{"compound": "a-Sn0.65Al0.2Ga0.15O1.82", "method": "ML-r²SCAN+rVV10", "remark": "a learned potential made the glass", "per-atom formation energy [eV per atom]": -2.02}
{"compound": "Fe0.54Co0.2Ti0.16Al0.1 metallic glass", "method": "ML-r2SCAN", "remark": "a learned potential made the glass", "per-atom formation energy [eV per atom]": -0.04}
{"compound": "amorphous As5Te71P24", "method": "ML-r²SCAN+rVV10", "remark": "a learned potential made the glass", "per-atom formation energy [eV per atom]": 0.16}
{"compound": "a-Zn0.93N0.07 (2.399 g/cc)", "method": "ML-r²SCAN+rVV10", "remark": "a learned potential made the glass", "per-atom formation energy [eV per atom]": 0.13}
{"compound": "a-Hf0.89Mg0.11O1.89", "method": "ML-r²SCAN+rVV10", "remark": "a learned potential made the glass", "per-atom formation energy [eV per atom]": -3.67}
{"compound": "a-Te0.52Si0.27Sb0.11Ge0.1", "method": "ML-r²SCAN+rVV10", "remark": "a learned potential made the glass", "per-atom formation energy [eV per atom]": 0.05}
{"compound": "a-Sn0.43In0.31Zn0.24Ge0.02O1.6", "method": "ML-r²SCAN+rVV10", "remark": "a learned potential made the glass", "per-atom formation energy [eV per atom]": -1.73}
{"compound": "a-Se0.43P0.3Ta0.27", "method": "ML-r²SCAN+rVV10", "remark": "a learned potential made the glass", "per-atom formation energy [eV per atom]": -0.57}
{"compound": "a-W0.45B0.32Al0.14La0.09O2.17", "method": "ML-r²SCAN+rVV10", "remark": "a learned potential made the glass", "per-atom formation energy [eV per atom]": -2.53}
{"compound": "a-Se0.8In0.12S0.08", "method": "ML-r²SCAN+rVV10", "remark": "a learned potential made the glass", "per-atom formation energy [eV per atom]": -0.08}
{"compound": "Mg-Ti metallic glass (20 at.% Ti, balance Mg)", "method": "ML-r2SCAN", "remark": "a learned potential made the glass", "per-atom formation energy [eV per atom]": 0.14}
{"compound": "amorphous silicon-carbon-hydrogen (26 at.% Si, 13 at.% C and 61 at.% H, 2.307 g/cc)", "method": "ML-r²SCAN+rVV10", "remark": "a learned potential made the glass", "per-atom formation energy [eV per atom]": 0.09}